Estimated by a model fitted to DFT

According to estimated HSE06, a nearest-neighbor pair of a K atom at an interstitial site and an extra, interstitial Co atom in antiferrodistortive SrTiO3 (remark: shallow levels aren't counted) has a +4/+3 level relative to the VBM of 0.95 eV.
According to ML-estimated HSE06, the C_Zr substitutional defect and Nb substituting for Zr on neighbouring sites in baddeleyite (ZrO2) (remark: shallow levels aren't counted) has a location of ε(+2/+1) above the valence band edge of 0.63 eV.
At the ML-predicted HSE06 level, the Li_Al-Zn_Al pair in alpha-Al2O3 (remark: shallow levels aren't counted) shows a (+2/+1) level measured from the valence band maximum of 0.23 eV.
According to surrogate HSE06, Ca in place of one W atom next to substitutional N on the S sublattice in 2H-WS2 (remark: shallow levels aren't counted) has a ε(0/-1) referenced to the valence band edge of 0.3 eV.
At the ML-estimated HSE06 level, a nearest-neighbor pair of selenium replacing an oxygen atom and a gallium atom occupying a silicon site in alpha-quartz SiO2 (P3221) (remark: shallow levels aren't counted) shows a position of the +1/0 level above the VBM of 2.25 eV.
At the ML-HSE06 level, P substituting for Si next to Sc in place of one Si atom in β-Si3N4 (remark: shallow levels aren't counted) shows a position of the -2/-4 level above the VBM of 5.47 eV.
According to ML-predicted HSE06, the nearest-neighbour configuration of Si substituting for O and the Al_Ga substitutional defect in InGaZnO4 (P2/m) (an ordered alloy) (remark: shallow levels aren't counted) has a thermodynamic +4/+2 level above the valence band of 1.53 eV.
According to ML-estimated HSE06, the Cu_Ga-P_N pair in wurtzite GaN (remark: shallow levels aren't counted) has a -1/-2 level relative to the VBM of 2.18 eV.
At the estimated HSE06 level, the Y_Hf-N_i complex in monoclinic HfO2 (P21/c) (remark: shallow levels aren't counted) shows a -2/-4 level relative to the VBM of 3.91 eV.
According to ML-estimated HSE06, Se occupying one Si site directly beside P substituting for Si in 4H-SiC (P63mc) (remark: shallow levels aren't counted) has a transition level above valence band (+2/+1) of 1.54 eV.
At the ML-HSE06 level, interstitial H adjacent to P occupying one Al site in wurtzite AlN (remark: shallow levels aren't counted) shows a transition level for -1/-3 relative to the VBM of 5.4 eV.
According to estimated HSE06, magnesium at a gallium site next to a nickel interstitial in beta-Ga2O3 (C2/m) (remark: shallow levels aren't counted) has a E(0/-1) − E_VBM of 3.7 eV.